Approximate values from a learned model for possibly hypothetical materials (not first-principles results).

cubic Rh2Au [Fm-3m, no. 225] by ML-r2SCAN meta-GGA → formation energy per atom 0.17 eV/atom